# Learned estimates of DFT results (not first-principles results)

When monoclinic Cu6F16MgNi (space group C2/m) is calculated with ML-r²SCAN+U+rVV10 shifted to the HSE06 gap, the direct absorption at 589 nm is 0 per μm.
We ran ML-r²SCAN+rVV10 shifted to the HSE06 gap on triclinic C5H5GaN3 (space group P-1) and found that its direct absorption at 589 nm is 0 per μm.
We ran ML-r²SCAN+rVV10 shifted to the HSE06 gap on orthorhombic Au2GeSe4Sr (space group I222) and found that its direct absorption at 589 nm is 1 per μm.
We ran ML-r²SCAN shifted to the HSE06 gap on LiCdInF6 (space group P-31c) and found that its direct absorption at 589 nm is 0 per μm.
We ran ML-r²SCAN shifted to the HSE06 gap on orthorhombic AgF8LuZr (space group Pbam) and found that its direct absorption at 589 nm is 0 per μm.
When trigonal GaIO6Sr (space group P-31c) is calculated with ML-r²SCAN shifted to the HSE06 gap, the direct absorption at 589 nm is 0 per μm.
When triclinic C32H24N2O14Cr2 (space group P-1) is calculated with ML-r²SCAN+rVV10 shifted to the HSE06 gap, the direct absorption at 589 nm is 0 per μm.
We ran ML-r²SCAN+rVV10 shifted to the HSE06 gap on monoclinic C14H18N2O5Zn (space group C2/c) and found that its direct absorption at 589 nm is 0 per μm.
When orthorhombic C7H9Sn (space group Fdd2) is calculated with ML-r²SCAN+rVV10 shifted to the HSE06 gap, the direct absorption at 589 nm is 0 per μm.
We ran ML-r²SCAN shifted to the HSE06 gap on HfW2O8 (space group C2/m) and found that its direct absorption at 589 nm is 0 per μm.
When Sr9Ca3P8H16 (space group R32) is calculated with ML-r²SCAN+rVV10 shifted to the HSE06 gap, the direct absorption at 589 nm is 0 per μm.
When trigonal Ag3Ba4Bi3F22K2 (space group P312) is calculated with ML-r²SCAN shifted to the HSE06 gap, the direct absorption at 589 nm is 0 per μm.
We ran ML-r²SCAN shifted to the HSE06 gap on FrKV2O6 (space group C2/c) and found that its direct absorption at 589 nm is 0 per μm.
We ran ML-r²SCAN+rVV10 shifted to the HSE06 gap on triclinic Ge9H10N2S (space group P-1) and found that its direct absorption at 589 nm is 0 per μm.
When hexagonal YScO3 (yttrium orthoscandate) (space group P63/mmc) is calculated with ML-r²SCAN shifted to the HSE06 gap, the direct absorption at 589 nm is 0 per μm.
We ran ML-r²SCAN+rVV10 shifted to the HSE06 gap on trigonal Br3ClH2Sc2 (space group P3m1) and found that its direct absorption at 589 nm is 0 per μm.
We ran ML-r²SCAN shifted to the HSE06 gap on TiZn9B6Pt3WO28 (space group C2/c) and found that its direct absorption at 589 nm is 0 per μm.
When tetragonal AsLi2O4Rb (space group I-42m) is calculated with ML-r²SCAN shifted to the HSE06 gap, the direct absorption at 589 nm is 0 per μm.
We ran ML-r²SCAN+U+rVV10 shifted to the HSE06 gap on orthorhombic Cl23IMn4Rb10 (space group Cmcm) and found that its direct absorption at 589 nm is 7 per μm.
We ran ML-r²SCAN+U shifted to the HSE06 gap on monoclinic Gd2Li2Ni5O5S8 (space group C2/c) and found that its direct absorption at 589 nm is 6 per μm.
When Sn4PbSe5 (space group I4/m) is calculated with ML-r²SCAN+rVV10 shifted to the HSE06 gap, the direct absorption at 589 nm is 73 per μm.
When monoclinic Mn3Na2PuS6 (space group C2/m) is calculated with ML-r²SCAN shifted to the HSE06 gap, the direct absorption at 589 nm is 8 per μm.
When trigonal CrKO8Te2 (space group P-3m1) is calculated with ML-r²SCAN+U shifted to the HSE06 gap, the direct absorption at 589 nm is 0 per μm.
When cubic Co4CuFeS8 (space group F-43m) is calculated with ML-r²SCAN shifted to the HSE06 gap, the direct absorption at 589 nm is 41 per μm.
When monoclinic C10H18N8O2 (space group C2/c) is calculated with ML-r²SCAN+rVV10 shifted to the HSE06 gap, the direct absorption at 589 nm is 0 per μm.
We ran ML-r²SCAN+U shifted to the HSE06 gap on monoclinic MgMnO5P (space group Cc) and found that its direct absorption at 589 nm is 0 per μm.
We ran ML-r²SCAN+rVV10 shifted to the HSE06 gap on orthorhombic C7H9Hf (space group Fdd2) and found that its direct absorption at 589 nm is 0 per μm.
We ran ML-r²SCAN+rVV10 shifted to the HSE06 gap on triclinic C20H12Cl4N2O2 (space group P-1) and found that its direct absorption at 589 nm is 0 per μm.
We ran ML-r²SCAN+U shifted to the HSE06 gap on Te2Sb4O9 (space group C2/c) and found that its direct absorption at 589 nm is 0 per μm.
We ran ML-r²SCAN shifted to the HSE06 gap on tetragonal F4PbSn (space group P4/mmm) and found that its direct absorption at 589 nm is 0 per μm.
When orthorhombic FO3ScTe (space group Pnna) is calculated with ML-r²SCAN shifted to the HSE06 gap, the direct absorption at 589 nm is 0 per μm.
We ran ML-r²SCAN shifted to the HSE06 gap on orthorhombic Cu2F8Zr (space group I222) and found that its direct absorption at 589 nm is 0 per μm.